Q: What does ML-r²SCAN+rVV10 give for orthorhombic Ca2ZnTl [#38]?
A: The volume is 27.7 Å³/atom.

Q: What does ML-r²SCAN+U give for hexagonal Zn2SiO3(O2) [#187]?
A: The volume is 13.8 Å³/atom.